- GaMgON glass (32.3 at.% Ga, 13.8 at.% Mg, 37.2 at.% O and 16.7 at.% N): an ML model of a learned potential density 3.95 g/cm³
- ZrSe₃ monolayer supported on PtTe₂: ML-r2SCAN+rVV10 with HSE06 band edges (remark: this method failed a lab check) electron barrier 0.40 eV
- Ca₂Si₄ZnP₃(112) [P-4m2, no. 115]: ML-DFT-r2SCAN surface energy 0.57 J/m²
- Se-Ge-S-Sb-Si glass (22 at.% Ge, 19 at.% S, 10 at.% Sb and 10 at.% Si, balance Se): an ML model of a learned potential density 3.89 g/cm³
- PdSbS [I4/mcm, no. 140]: ML-r2SCAN, quasi-harmonic to first order mean linear thermal expansion at 300 K by r2SCAN 9.9 10⁻⁶/K
- BaCO₃(101)/hexagonal MoTe₂(0001) junction: ML-r2SCAN+rVV10 (remark: this method failed a lab check) work of separation 0.28 J/m²
- SrCu₂Se₂ [Pnma, no. 62]: ML-DFT-r2SCAN static permittivity 15.6
- MgRh [Pm-3m, no. 221], neutral rhodium vacancy, Rh-rich chemical potentials: ML-DFT-r2SCAN defect formation energy 1.13 eV